Surrogate-model predictions

crystal; symmetry; system; functional; remark; result
bixbyite Y2O3; -; Mg on Y's site next to interstitial O; estimated HSE06; -; pair binding energy (Mg_Y(-1) + O_i(0) → Mg_Y–O_i(-1)) 0.43 eV
zinc-blende GaSb; -; single Mg atom replacing Ga and the V_Ga defect side by side; ML-predicted HSE06; shallow levels aren't counted; (-2/-3) level measured from the valence band maximum 0.53 eV
β-Si3N4; -; Zr-on-Si substitution as a nearest neighbour of one O atom in place of a host N atom; ML-estimated HSE06; -; binding energy of the pair in charge state -1 1.16 eV
diamond cubic Si; Fd-3m; Cl_i-Fe_i complex; ML-HSE06; -; complex binding energy for total charge +1 0.61 eV
GaN; P63mc; P migration by the interstitial mechanism, wurtzite, charge +5; surrogate r2SCAN; -; rate-limiting migration barrier 2.24 eV
polar orthorhombic HfO2; -; nearest-neighbour pair of an extra Fe atom between lattice sites and substitutional F on the O site; estimated HSE06; -; charge-conserving binding energy for F_O(+1) + Fe_i(+2) → F_O–Fe_i(+3) -0.3 eV
4H-SiC; P63mc; I at a site normally held by Si and Cr substituting for Si on neighbouring sites; ML-predicted HSE06; shallow levels aren't counted; +2/+1 thermodynamic level (from VBM) 1.38 eV
zircon-type HfSiO₄; -; complex of a Fe substitutional on Hf and an interstitial vanadium atom; ML-estimated HSE; -; complex binding energy (positive = bound) for E_F at the VBM -0.42 eV
bulk 2H-WS2; -; one O atom in place of a host S atom immediately neighbouring the Ti-on-W substitution; estimated HSE06; -; binding energy evaluated at mid-gap 0.29 eV
SnO; P4/nmm; diffusing In interstitials [+3], tetragonal; ML-predicted r2SCAN; -; diffusion barrier 0.81 eV
bixbyite In2O3; -; 1NN complex of Ga substituting for O with the Hf_In substitutional defect; surrogate HSE06; -; binding energy at E_F = the conduction band's bottom 0.6 eV
α-Al2O3; -; As_O-Cu_i pair; ML-estimated HSE06; -; Fermi-level-dependent binding energy at mid-gap 1.26 eV
bixbyite Sc2O3; -; Ba_Sc-N_O complex; ML-estimated HSE06; shallow levels aren't counted; transition level above valence band (+5/+4) 0.2 eV
BeO; P63mc; Ga(i), q = +1, wurtzite; ML-HSE06; -; migration energy 0.87 eV
zinc-blende GaAs; -; complex of beryllium in place of one gallium atom and interstitial hydrogen; surrogate HSE06; shallow levels aren't counted; transition level for 0/-2 relative to the VBM 1.34 eV
h-boron nitride; P6₃/mmc, hexagonal; complex of a B monovacancy and interstitial vanadium; surrogate HSE06; shallow levels aren't counted; transition level below conduction band (-1/-2) 0.48 eV